| Formula | Space group | Method | Vibrational Helmholtz energy A_vib at 200 K [meV/atom] |
|---|---|---|---|
| Cu2O3Si | P6_3/m | ML-DFT-r2SCAN | 58 |
| AgF3Ni | Pnma | ML-DFT-r2SCAN | 22 |
| FeRh8 | I4/mmm | ML-DFT-r2SCAN | 12 |
| Ba2Co5N7Sr5 | R-3 | ML-DFT-r2SCAN | 27 |
| MgSc5Zn3 | P6_3/mcm | ML-DFT-r2SCAN | 7 |
| Cu2Ge2Sc | I4/mmm | ML-DFT-r2SCAN | 8 |
| Ag2AsInS4 | P1 | ML-r²SCAN+rVV10 | 0 |
| γ′-NNi4 | - | ML-DFT-r2SCAN | 32 |